Compound  Symmetry  System  Method  Remark  Result
40Bi2O3·20Ta2O5·30.4WO3·9.6PbO glass  -  -  ML-r²SCAN  a learned potential made the glass  static relative permittivity 23
51.7In2O3·17.8Ta2O5·30.5ZnO glass  -  -  ML-r2SCAN+rVV10  a learned potential made the glass  mass density ρm 7.1 g cm⁻³
cubic CuO6RbSY4  Fm-3m  (111) face, from the bulk band edges  ML-HSE  -  ionization potential (IP) 3.9 eV
orthorhombic Hf2IrY5  Pnma  -  ML-r2SCAN, quasi-harmonic to first order  -  αV/3 at 300 K (r2SCAN) 9 ppm/°C
silicon(110) covered by Sc5Si3, with segregated Ba  -  -  ML-r²SCAN  -  interfacial energy per unit area (γ_int) 0.7 J/m^2
Ir3Co on amorphous HfO2 with 7 O/nm² between them  -  -  ML-r²SCAN  a learned potential made the glass  work of adhesion Wad for rigid separation 2.0 J/m^2
PbSn0.5Ti0.5O3/PbSn0.25Ti0.75O3 heterostructure grown on SrHfO3(001)  -  -  an ML model of a dielectric-dependent hybrid+SOC  this method failed a lab check  valence-band edge of PbSn0.5Ti0.5O3 above that of PbSn0.25Ti0.75O3 -0.1 eV
Ga24Ge20Se18S38 glass  -  -  ML-r2SCAN+D3  a learned potential made the glass  formation energy E_f -0.4 eV atom⁻¹